The numbers that follow are not calculations or measurements: all are machine-learned estimates of what the specified method would give. Some random noise has been added.

Here the pair binding strength (energy by which the neutral pair lies below its separate neutral constituents) for InGaAs2 with interstitial C sitting right next to Pt at a site normally held by In is given by ML-predicted HSE06 as about 1.5 eV.
With exchange and correlation described by ML-predicted r2SCAN, the interface segregation energy (referenced to the dopant inside the semiconductor, negative if the best interface site attracts it) for the Hf interstitial at the interface of Pt2Sn3 on Si(001) (remark: an idealized interface) is about -2.31 eV.
For reference, the ML-predicted HSE06 pairwise binding energy for the first-neighbour pair formed by an empty O lattice site and Cd at a site normally held by Hf in polar orthorhombic HfO2 (remark: all defects neutral) is 5.8 eV.
If ML-predicted HSE06 is used for the nearest-neighbour configuration of interstitial Ta and one Re atom in place of a host Si atom in SiC (F-43m), the resulting binding energy (cost of moving the two defects far apart, all species neutral) is 2.6 eV.
ML-predicted r2SCAN puts the interfacial segregation energy (energy at the preferred interface site, taking the semiconductor interior as zero) for S at a site normally held by Si at the interface between amorphous Ca0.8Ge0.2O1.2 and SiGe(001) (remark: an idealized interface; a learned potential made the glass) at about -1.4 eV.
For a single Sc atom replacing Zn and O at an interstitial site on neighbouring sites in zinc-blende ZnS, the pair binding strength (energy by which the neutral pair lies below its separate neutral constituents) at the ML-predicted HSE06 level of theory is 3.66 eV.
Our ML-predicted HSE06 estimate of the pairing energy (isolated neutral defects minus neutral pair, positive if bound) for a pair of adjacent defects in SiGe (F-43m) comprising a single Re atom replacing Ge and substitutional Sc on the Ge site is about 0.8 eV.
The ML-predicted r2SCAN functional places the best-site segregation energy for an extra B atom between lattice sites in the interfacial region of LaGe/Ge(001) (remark: an idealized interface) at -3.2 eV.
With exchange and correlation described by ML-predicted r2SCAN, the segregation energy (best interface site versus semiconductor bulk, negative values favour pile-up) for the Sc_i defect at the V3Ge/SiGe(110) interface (remark: an idealized interface) is about -2.3 eV.
ML-predicted HSE06 predicts the binding energy of the added interstitial for an extra S atom between lattice sites attached to a dopant-vacancy complex of composition P2V in Ge (remark: all defects neutral) to be 2.7 eV.
The value we adopt for the ML-predicted r2SCAN bulk-to-interface transfer energy (dopant energy at the best interface site minus that in the semiconductor) of the Na_i defect placed at the Zr5Ge3-on-Si(001) interface (remark: an idealized interface) is about -2.3 eV.
With exchange and correlation described by ML-predicted HSE06, the defect-pair binding energy (all species neutral, positive for attraction) for an extra Na atom between lattice sites and substitutional Mo on the Ca site side by side in CaF2 (Fm-3m) is 0.9 eV.
According to ML-predicted HSE06, the binding energy (drop in energy from two distant neutral defects to one neutral pair) for an extra Co atom between lattice sites taken up by the W monovacancy in bulk 2H-WS2 equals 3.5 eV.
For a system consisting of an overlayer of In(101) on rock salt-type TiN(110) with a sheet density of 1.1e15 F atoms per cm² at the buried interface (remark: not checked against measurements), the ML-predicted r2SCAN relaxed separation energy per unit area is 0.5 J/m2.
Turning to an interstitial Ni atom at the interface of Si(111) with an overlayer of Zn (remark: an idealized interface), the ML-predicted r2SCAN dopant segregation energy (best interface site relative to the semiconductor interior, negative if the interface is preferred) amounts to about -1.18 eV.
The ML-predicted r2SCAN number for the bulk-to-interface segregation energy of a substitutional Sb atom at the interface that Si(111) forms with V3Pt (relaxed from COD 1538794) (remark: an idealized interface) is -0.54 eV.
The ML-predicted HSE06 value of the pairing energy (isolated neutral defects minus neutral pair, positive if bound) for zinc-blende ZnS with substitutional B on the Zn site sitting right next to one Sb atom in place of a host Zn atom is 0.92 eV.
